Properties predicted by machine learning for materials that may not exist (not calculations).

ML-r²SCAN run on Cd3Ru electrode on amorphous Al2O3 (remark: a learned potential made the glass) finished: unrelaxed W_sep = 0.56 J m⁻²
ML-r2SCAN+rVV10 with HSE06 band edges run on R-3m MgCN2(01-12) on P3221 SiO2(01-11) finished: valence band offset ΔEv (positive if lower in the substrate) = 2.23 eV
ML-r²SCAN run on BiVO4 (I41/a), (101) surface, from the bulk band edges finished: ionization potential = 6.12 eV
ML-r²SCAN run on PbHf3O7 (P21/m) finished: αV/3 at 300 K = 5.9 10⁻⁶/K
an ML model of a learned potential run on amorphous Se0.74Sb0.15Te0.11 finished: dens. = 4.80 g/cm3
ML-r²SCAN run on Ba2CeN3 (112) surface (Cmme) finished: surface energy = 0.49 J m⁻²
ML-HSE06 + spin-orbit coupling run on In0.125Ga0.875As0.3125Sb0.6875/In0.625Al0.375As0.6875Sb0.3125 on InAs(001) (remark: this method failed a lab check) finished: valence band offset ΔEv (positive if lower in the second layer) = 0.40 eV
ML-r²SCAN run on Ba4As2S (I-42d) finished: high-frequency dielectric constant ε∞ (r2SCAN) = 7.44
ML-RPBE run on LaIr6Ge4 (I-4), (213) surface finished: RPBE adsorption energy of CO = -2.22 eV
ML-r²SCAN run on BeTi electrode on amorphous SiO2 (remark: a learned potential made the glass; this method failed a lab check) finished: effective work function (EWF) = 3.74 eV
ML-r2SCAN+U+rVV10 run on Gd2Ni2O5 (Pmc21) finished: modulus of elasticity in shear = 58 GPa
ML-r2SCAN with HSE06 band edges run on Be2Ge2AsP3 (C2), Al_Ge defect, at the allowed chemical potentials that minimize its formation energy (remark: further charges may be stable) finished: defect formation enthalpy with the Fermi energy at midgap = 0.14 eV